Neural-network predictions for materials that may not exist:

1L-Sb$_2$Te$_3$ contacted by As(0001) | ML-r2SCAN+rVV10 with HSE06 band edges (remark: this method failed a lab check) | electron barrier: -0.1 eV
monolayer PtSe2 on TiC(100) | ML-r2SCAN+rVV10 with HSE06 band edges (remark: this method failed a lab check) | electron barrier: 0.7 eV
1L-PtSe$_2$ contacted by Ru(10-10) | ML-r2SCAN+rVV10 with HSE06 band edges (remark: this method failed a lab check) | electron barrier: 1.3 eV
1L-PtTe$_2$ contacted by Y(10-10) | ML-r2SCAN+rVV10 with HSE06 band edges (remark: this method failed a lab check) | electron barrier: 1.2 eV
1L-phosphorene contacted by TiSe$_2$ | ML-r2SCAN+rVV10 with HSE06 band edges (remark: this method failed a lab check) | electron barrier: 1.3 eV
monolayer GaS on WSi2(110) | ML-r2SCAN+rVV10 with HSE06 band edges (remark: this method failed a lab check) | electron barrier: 0.6 eV
1L-WSSe (Se side down) contacted by Tl(10-10) | ML-r2SCAN+rVV10 with HSE06 band edges (remark: this method failed a lab check) | electron barrier: 0.6 eV
1L-GaSe contacted by Rh(111) | ML-r2SCAN+rVV10 with HSE06 band edges (remark: this method failed a lab check) | electron barrier: 1.1 eV